According to ML-r2SCAN+rVV10, amorphous ZrO$_2$-Ta$_2$O$_5$-TiO$_2$-CaO (24 mol% TiO$_2$, 14.3 mol% Ta$_2$O$_5$ and 11.4 mol% CaO, balance ZrO$_2$) (remark: a learned potential made the glass) has a Young's modulus of 115 GPa.